Estimated by a model fitted to DFT

Compound & Functional & Ideal work of separation [J/m^2] \\
\hline
R-3m Ti8C5(01-15) on Pm-3m LuPd(100) & ML-r2SCAN+rVV10 & 2.96 \\
monoclinic Hf$_2$Te(100) on cubic iridium(100) & ML-r2SCAN+rVV10 & 4.09 \\
hexagonal hafnium(10$\bar{1}$0) on tetragonal Ta$_4$N$_5$(001) & ML-r2SCAN+rVV10 & 3.92 \\
cubic tin telluride (110) on trigonal tin disulfide (0001) & ML-r2SCAN+rVV10 & 0.3 \\